Note: every value here is a machine-learned estimate of the named method's result; none was calculated or measured. Some random noise has been added.

Question: For the Zn_Be substitutional defect immediately neighbouring Si occupying one O site in wurtzite BeO, what is the binding energy (cost of moving the two defects far apart, all species neutral) in estimated HSE06? Answer: 0.8 eV.
The entry for S at a site normally held by Ge at the buried interface of NiSi-covered Ge(110) (remark: an idealized interface) records the estimated r2SCAN dopant segregation energy (best interface site relative to the semiconductor interior, negative if the interface is preferred) as about -2.45 eV.
The estimated r2SCAN prediction for the relaxed adhesion energy (work per area to split the interface, minimized over which surface keeps the impurity) of VN(001) (rock salt structure) covered first with H at an areal density of 4.8 nm^-2 and then with Ag(111) (remark: not checked against measurements) is 0.8 J/m².
Q: What is the estimated r2SCAN relaxed adhesion energy (work per area to split the interface, minimized over which surface keeps the impurity) for the interface between Rh(001) and ZrO2(100) (polar orthorhombic hafnia structure) containing 6.8e14 atoms/cm² of B (remark: not checked against measurements)? A: 0.8 J/m2.
Estimated overall cluster binding energy (all species neutral, positive when more stable than the fully separated parts) for a single B2Se2V defect in silicon (estimated HSE06): 6.9 eV.
The estimated HSE06 data give the pairing energy (isolated neutral defects minus neutral pair, positive if bound) for a pair of adjacent defects in ZnS comprising substitutional La on the Zn site and the F interstitial as 4.1 eV.
The table lists the estimated HSE06 neutral complex binding energy for silicon with interstitial vanadium sitting right next to a substitutional Ti atom as 1.8 eV.
Note on an extra Hf atom between lattice sites placed at the Ta-on-SiGe(110) interface (remark: an idealized interface): energy of segregation (dopant at the optimal interface site minus dopant in the semiconductor) with estimated r2SCAN is -3.6 eV.
Going by estimated r2SCAN, the segregation energy (dopant energy at the best interface site minus that inside the semiconductor) for substitutional Sb at the interface between Co and Ge(110) (remark: an idealized interface) should be about -1.16 eV.
The estimated r2SCAN functional places the dopant segregation energy (positive if the dopant prefers the semiconductor interior to every interface site) for a single N atom replacing Si placed at the HfH2-on-Si(001) interface (remark: an idealized interface) at -3.0 eV.
